Surrogate-model predictions

Within surrogate HSE06, Na on In's site next to interstitial Li in zinc-blende InP (remark: shallow levels aren't counted) is found to have a transition level above valence band (0/-1) of 0.07 eV.

A complex of Na on the Ga sublattice and a single Ge atom replacing Ga at nearest-neighbour separation in alpha-GaN was studied in surrogate HSE06, where its binding energy (positive if they attract) (Ge_Ga(+1) + Na_Ga(-1) → Ge_Ga–Na_Ga(0)) equals 0.7 eV.